the Al0.625Ga0.375As0.0625Sb0.9375/In0.125Ga0.875Sb heterojunction, strained to InAs (001) was studied in ML-HSE06 + SOC (remark: this method failed a lab check), where its barrier height for electrons going from the first layer to the second layer equals -0.49 eV.
a-Mg–Al–O (22.7 at.% Mg, 21.8 at.% Al and 55.5 at.% O) was studied in ML-DFT (r2SCAN) (remark: a learned potential made the glass), where its estimated band gap (tail states included) equals 3.65 eV.
Within ML-r²SCAN+U, La2NiO4 in Cmce (remark: without LO-TO splitting) is found to have a top zone-centre optical mode of 704 cm⁻¹.
Within ML-DFT (r2SCAN), a film of IrSn2 on H-terminated diamond (110) is found to have an areal energy density of the interface of 0.04 J m-2.
Within ML-DFT (r2SCAN), dilute-limit Ga incorporation in Sn in I41/amd is found to have an impurity solution energy relative to its pure element of 0.26 eV.
Pb2As2O7 in C2 was studied in ML-DFT (r2SCAN), where its bulk elastic modulus equals 53 GPa.
Within an ML model of a dielectric-dependent hybrid + SOC, the SrHfO3/K0.5Na0.5Ta0.25Nb0.75O3 heterojunction, strained to SrTiO3 (001) (remark: this method failed a lab check) is found to have a barrier height for electrons going from the first layer to the second layer of -2.87 eV.
Ca10Mg2Al2RhAu5 in P6322 was studied in ML-DFT (r2SCAN), where its unscreened plasma frequency ωp from the r²SCAN functional equals 2.43 eV.
SrSnO3/Ba0.5Sr0.5TiO3 on Ba0.5Ca0.5ZrO3(001) was studied in an ML model of a dielectric-dependent hybrid + SOC (remark: this method failed a lab check), where its barrier height for electrons going from the first layer to the second layer equals -0.02 eV.
Within ML-DFT (r2SCAN), a (100) slab of RaGd2O4 in Pnma (from the bulk band edges) is found to have a valence band maximum below the vacuum level of 3.18 eV.
A (101) slab of Ti4Fe3Ir in P4/mmm was studied in ML-DFT (r2SCAN), where its vacuum work function equals 3.71 eV.
A (010) slab of CaPdIn2 in Cmcm was studied in an ML model of the study of adsorption in HSE06+D4 (starting from r²SCAN's structures), where its E_ads(H) from HSE06+D4 equals -0.09 eV.